crystal & symmetry & theory & shear modulus [GPa] \\
\hline
PdPtCuAg & R3m & ML-DFT (r2SCAN) & 55 \\
MgPo & P-31m & ML-DFT (r2SCAN) & 22.0 \\
Cs₂Mg₂Mo₃O₁₂ & P2₁3, cubic & ML-DFT (r2SCAN) & 27.6 \\
ZnTeRh2Au4 & I-4m2 & ML-DFT (r2SCAN) & 30.0 \\
La2Pd3MgAl4 & P-4m2 & ML-DFT (r2SCAN) & 21.3 \\
Ca₃Zn₆In₁₄Ag₄Au₂ & Pmm2, orthorhombic & ML-DFT-PBEsol & 22.4 \\
Y₂ZnMnO₆ & P2₁/c, monoclinic & ML-r²SCAN+U & 81 \\
ScTiCN & P4/nmm & ML-DFT (r2SCAN) & 172 \\
ScHf3Fe4 & R-3m & ML-DFT (r2SCAN) & 92 \\
Ti₇NbN₈ & P6₃/mmc, hexagonal & ML-DFT (r2SCAN) & 197 \\
Na₂GeSe₃ & P4/nmm, tetragonal & ML-DFT (r2SCAN) & 10.3 \\
Sr₄MgPd & F4̄3m, cubic & ML-DFT (r2SCAN) & 9.8 \\
Sc5Pt4Au & P4/mmm & ML-DFT (r2SCAN) & 43.8 \\
Sn₃BiAs₂ & I4mm, tetragonal & ML-r²SCAN+rVV10 & 31.2 \\
iseite (Mn₂Mo₃O₈) & - & ML-r²SCAN+rVV10 & 63 \\
Ba₇ZrZn₂Rh₂ & P2₁/c, monoclinic & ML-DFT (r2SCAN) & 7.4 \\
MnCo₂Al₃ & P3̄m1, trigonal & ML-DFT (r2SCAN) & 94 \\
Sc₄Al₂BiIr₄Pt₉ & P4/mmm, tetragonal & ML-DFT (r2SCAN) & 91 \\
Cs₅Fe₆N₄O₆ & R3m, rhombohedral & ML-r²SCAN+U & 21.5 \\
La₄InO₃ & P6₃/mmc, hexagonal & ML-DFT (r2SCAN) & 40.5 \\
V₆RuZn & C2/m, monoclinic & ML-DFT (r2SCAN) & 73 \\
KIr₃O₆ & Cmcm, orthorhombic & ML-DFT (r2SCAN) & 26.9 \\
Ba₂Y₄Ag₃Ge₃ & C2/c, monoclinic & ML-DFT (r2SCAN) & 25.0 \\
Lu₂Nb₈FeC₁₀ & P2₁/m, monoclinic & ML-DFT (r2SCAN) & 169 \\